NiSb2Pd3W [I4mm], (101) surface by ML-RPBE => DFT-RPBE adsorption energy E_ads of N -0.1 eV